Surrogate-model predictions

Q: What does ML-r2SCAN+rVV10 give for a film of t-HfO₂ (100) on Se (101̄0)?
A: The ideal work of separation is 0.44 J/m^2.

Task: estimate the ML-r2SCAN+rVV10 result for a film of Pd₃B (110) on WSi₂ (001).
Answer: ideal work of separation 3.8 J/m^2

Q: What does ML-r2SCAN+rVV10 give for a film of ZrGe₂ (010) on Bi₂TeO₅ (100) (remark: this method failed a lab check: work of separation)?
A: The ideal work of separation is 1.44 J/m^2.

Task: estimate the ML-r2SCAN+rVV10 result for a film of RuAs₂ (010) on GaAs (111)A.
Answer: ideal work of separation 1.29 J/m^2

Task: estimate the ML-r2SCAN+rVV10 result for a film of Ta₂C (0001) on CuBr (111)A (remark: this method failed a lab check: work of separation).
Answer: ideal work of separation 1.97 J/m^2

Task: estimate the ML-r2SCAN+rVV10 result for a film of Li (110) on SrCN₂ (011̄2) (remark: this method failed a lab check: work of separation).
Answer: ideal work of separation 0.67 J/m^2

Q: What does ML-r2SCAN+rVV10 give for a film of hexagonal C (0001) on Gd₂BiO₂ (001)?
A: The ideal work of separation is 1.32 J/m^2.

Q: What does ML-r2SCAN+rVV10 give for P4/mbm Nb3B2(100) on I41/amd YPO4(100) (remark: this method failed a lab check: work of separation)?
A: The ideal work of separation is 1.77 J/m^2.

Q: What does ML-r2SCAN+rVV10 give for a film of HfSi₂ (021) on LaMg (110)?
A: The ideal work of separation is 2.48 J/m^2.

Q: What does ML-r2SCAN+rVV10 give for P-3m1 ZrTe2(0001) on I4/mcm Ta5Ge3(110)?
A: The ideal work of separation is 1.47 J/m^2.

Q: What does ML-r2SCAN+rVV10 give for a film of VB₂ (101̄2) on Pd (100)?
A: The ideal work of separation is 4.52 J/m^2.

Q: What does ML-r2SCAN+rVV10 give for a film of VB₂ (101̄2) on Pt (110)?
A: The ideal work of separation is 5 J/m^2.

Task: estimate the ML-r2SCAN+rVV10 result for R-3m PdCoO2(01-12) on Fd-3m Fe3O4(100).
Answer: ideal work of separation 2.49 J/m^2

Q: What does ML-r2SCAN+rVV10 give for R-3m PdCoO2(0001) on Cmcm YSi(010)?
A: The ideal work of separation is 4.59 J/m^2.

Q: What does ML-r2SCAN+rVV10 give for a film of Hf₃Ge₂ (100) on Rh₂P (110)?
A: The ideal work of separation is 3.64 J/m^2.

Q: What does ML-r2SCAN+rVV10 give for a film of AlP (110) on NaF (100)?
A: The ideal work of separation is 0.54 J/m^2.

Task: estimate the ML-r2SCAN+rVV10 result for a film of cubic C (100) on MgV₂O₆ (101̄).
Answer: ideal work of separation 0.99 J/m^2

Task: estimate the ML-r2SCAN+rVV10 result for C2/m TaTe2(20-1) on R-3m B13C2(0001).
Answer: ideal work of separation 1.19 J/m^2

Q: What does ML-r2SCAN+rVV10 give for P63/mmc V2AlC(10-10) on Fm-3m Ag(100)?
A: The ideal work of separation is 1.56 J/m^2.

Q: What does ML-r2SCAN+rVV10 give for NiAl(110) on W-ended WC(0001) (tungsten carbide structure) (remark: this method has passed no lab check, and failed one on pairs that react)?
A: The ideal work of separation is 4.41 J/m^2.

Task: estimate the ML-r2SCAN+rVV10 result for a film of Ru₄Si₃ (001) on Pd₃Sn (100).
Answer: ideal work of separation 3.7 J/m^2

Task: estimate the ML-r2SCAN+rVV10 result for a film of Th (111) on MgPd (110).
Answer: ideal work of separation 2.41 J/m^2

Q: What does ML-r2SCAN+rVV10 give for RuAl(110) on MoN-ended MoN(11−20) (δ-MoN structure) (remark: this method has passed no lab check, and failed one on pairs that react)?
A: The ideal work of separation is 3.85 J/m^2.

Task: estimate the ML-r2SCAN+rVV10 result for a film of BeO₂H₂ (001) on SnF₃ (100).
Answer: ideal work of separation 0.88 J/m^2

Task: estimate the ML-r2SCAN+rVV10 result for a film of MgGeP₂ (110) on BaCu₂S₂ (100).
Answer: ideal work of separation 1.36 J/m^2

Q: What does ML-r2SCAN+rVV10 give for Nb(110) on MgWO4(−111) (wolframite structure) (remark: this method failed a lab check: a work of adhesion's change between two substrates)?
A: The ideal work of separation is 2.12 J/m^2.

Task: estimate the ML-r2SCAN+rVV10 result for a film of YSb (100) on SnO₂ (100) (remark: this method failed a lab check: work of separation).
Answer: ideal work of separation 1.01 J/m^2

Q: What does ML-r2SCAN+rVV10 give for a film of TiB₂ (0001) on YZn (100)?
A: The ideal work of separation is 4.6 J/m^2.

Q: What does ML-r2SCAN+rVV10 give for a film of Pd (111) on LaGaO₃ (110) (remark: this method failed a lab check: work of separation)?
A: The ideal work of separation is 1.23 J/m^2.

Task: estimate the ML-r2SCAN+rVV10 result for a film of ScNi₂ (111) on TmAu (110).
Answer: ideal work of separation 3.12 J/m^2

Task: estimate the ML-r2SCAN+rVV10 result for a film of SnF₃ (111) on B₆P (0001).
Answer: ideal work of separation 2.36 J/m^2

Q: What does ML-r2SCAN+rVV10 give for a film of Mo₅Si₃ (100) on FeP₂ (010) (remark: this method failed a lab check: work of separation)?
A: The ideal work of separation is 3.35 J/m^2.